amorphous Se57Ge24Nb19 by ML-r²SCAN+rVV10 (remark: a learned potential made the glass) => density 4.66 g/cm³
trigonal TlTa3O8 (space group #164) by ML-r²SCAN+rVV10 => bulk modulus 75 GPa
Ba3SiO4(O2) (space group C2/c) by ML-DFT (r2SCAN) => mean lattice thermal conductivity with one isotope of each element at 300 K by the Boltzmann equation in r2SCAN 0.93 W/(m K)
TbZnGe (space group P63/mmc) by ML-DFT (r2SCAN) => shear modulus 64 GPa